Surrogate-model predictions

[estimated r²SCAN+rVV10] film of Y3Ge5(011) (Fdd2) on MgGeAs2(100) (I-42d) (remark: this method failed a lab check: work of separation): work per unit area to separate the interface into two free surfaces = 1.52 J/m2
[estimated r²SCAN+rVV10] film of Mo5Ge3(110) (I4/mcm) on Ta5Si3(110) (I4/mcm): work per unit area to separate the interface into two free surfaces = 5.44 J/m2
[estimated r²SCAN+rVV10] film of LiTl(110) (Pm-3m) on W2C(111) (Pbcn): work per unit area to separate the interface into two free surfaces = 2.44 J/m2
[estimated r²SCAN+rVV10] P63/mmc Os(0001) on P63/mmc Pt2Si3(0001): work per unit area to separate the interface into two free surfaces = 3.39 J/m2
[estimated r²SCAN+rVV10] Ru(0001) on GaPO4(01−12) (berlinite structure) (remark: this method failed a lab check: a work of adhesion's change between two substrates): reversible work per unit area to separate the interface into two free surfaces = 1.3 J/m2
[estimated r²SCAN+rVV10] film of Ir2P(110) (Fm-3m) on MoN(10-11) (P6_3mc): work per unit area to separate the interface into two free surfaces = 3.32 J/m2
[estimated r²SCAN+rVV10] film of V3B4(001) (Immm) on TiSi2(010) (Fddd): work per unit area to separate the interface into two free surfaces = 4.16 J/m2
[estimated r²SCAN+rVV10] film of YTaO4(001) (P2/c) on RbI(100) (Fm-3m): work per unit area to separate the interface into two free surfaces = 0.62 J/m2